Estimates, from a fitted model

# ML-estimated elastic constant C11 [gigapascals]; ML-estimated θ_D [K]; ML-estimated volume per atom [Å³]; ML-estimated Vickers hardness [gigapascals]; ML-estimated melting point [K]
CuPd₇ is 220, 290, 14.46, 1.14, 1635
Fe3S2Cl2 is 80, 250, 18.70, 2.00, 1039
Ti₀.₆₄Cr₀.₃₆ is 200, 390, 15.28, 4.28, 1608
Pt₀.₄Ni₃.₆Zn₅ is 216, 370, 12.84, 6.4, 1244
ZrSc is 111, 300, 23.9, 1.35, 1714
YB5.8Zn0.1 is 451, 700, 9.91, 24.9, 2528
Ag₀.₅₄Ge₀.₄₆ is 120, 230, 18.30, 2.56, 696
RbAs₄F₁₃ is 24.2, 200, 16.39, 1.16, 415
F2 is 6.3, 160, 15.15, 0.52, 78.0
ordered Rb₁.₅Na₀.₅CrO₄ is 56, 270, 17.32, 2.03, 1061
Te₀.₇₄W₀.₂₆ is 74, 140, 28.3, 2.02, 1110
CoAsO₂ is 146, 360, 12.78, 5.1, 1209
Tl₂GeF₆ is 39.6, 160, 17.05, 1.03, 680
Ag₀.₄₃Ti₀.₅₇Au₃ is 196, 190, 16.67, 2.42, 1289
Ta₃.₆Nb₀.₄O₂.₆₈ is 444, 370, 13.15, 11.7, 2319
Sn₀.₆₈Sb₀.₃₂O₂ is 279, 530, 11.90, 10.9, 1882
La₆Fe₃Zn₈Pd₁₁ is 122, 190, 18.84, 3.79, 1185
In₀.₆₄Sb₀.₁₆Ni₆.₃₂W₀.₈₈ is 269, 360, 12.07, 5.2, 1506
Hf3CrSiIrN2 is 367, 370, 13.61, 11.8, 2378
Er₂Zr₂O₇ is 317, 510, 12.96, 12.8, 2521
Li₀.₇La₀.₃TiO₃ is 289, 620, 10.68, 8.0, 1768
hexagonal B₀.₉₇N₀.₀₃ (P6₃/mmc, hexagonal) is 469, 1300, 7.45, 34.7, 2190
FeAs₀.₉₅Cr₀.₀₅O₄ is 140, 430, 12.55, 6.2, 1270
Zn₀.₀₅Mg₀.₉₅CO₃ is 258, 690, 9.33, 4.39, 1293
Sc₆Ru₇Zn₁₆ is 174, 340, 15.44, 4.82, 1393